Machine-learning estimates for possibly hypothetical materials:

[ML-r2SCAN] H₂NiZn₂ in I4/mmm, No. 139: intrinsic resistivity at 300 K = 9 uOhm cm